NaClO$_{2}$·3H$_{2}$O (#2); ML-r2SCAN+rVV10 (remark: without LO-TO splitting); highest Γ-point phonon frequency: 3690 cm^-1
BaCaMgP2 (Cmc21); ML-r2SCAN+rVV10 (remark: without LO-TO splitting); highest Γ-point phonon frequency: 337 cm^-1
Sr2Eu(PO4)2 (R-3m); ML-DFT (r2SCAN) (remark: without LO-TO splitting); highest Γ-point phonon frequency: 1080 cm^-1
GaPtHf (#31); ML-DFT (r2SCAN) (remark: without LO-TO splitting); highest Γ-point phonon frequency: 235 cm^-1